Estimates for ideal, clean interfaces

| Crystal | Theory | Remark | Interfacial work of separation [J/m²] |
|---|---|---|---|
| Ca(001) on top of Al$_2$O$_3$(11$\bar{2}$0) (corundum type) | surrogate r2SCAN+rVV10 | this method failed a lab check: a work of adhesion's change between two substrates | 1.46 |
| Zn(10$\bar{1}$0)/ScB$_{12}$(111) stack | surrogate r2SCAN+rVV10 | - | 2.44 |